Estimated by a model fitted to DFT

Crystal	Theory	Remark	Work of separation per unit area [J/m^2]
RbLaSe₂(101̄4) with a NaCl(110) overlayer	ML-predicted r2SCAN+rVV10	-	0.34
MgGeAs₂(110) with a NbBO₄(110) overlayer	ML-predicted r2SCAN+rVV10	-	0.82
P63mc PbI2(0001) [4H polytype] on R-3 NiTiO3(0001)	ML-predicted r2SCAN+rVV10	-	0.4
Pd(100) with a PrMg(100) overlayer	ML-predicted r2SCAN+rVV10	-	4.25
BaSiO₃(001) with a BaAg₅(101̄0) overlayer	ML-predicted r2SCAN+rVV10	this method failed a lab check: work of separation	0.99
Pm-3n Nb3Pt(110) on R-3c LaAlO3(11-20)	ML-predicted r2SCAN+rVV10	this method failed a lab check: work of separation	2.19
Th₃N₄(0001) with an YOF(0001) overlayer	ML-predicted r2SCAN+rVV10	-	1.34
TaC(100) with an YZn(100) overlayer	ML-predicted r2SCAN+rVV10	-	2.67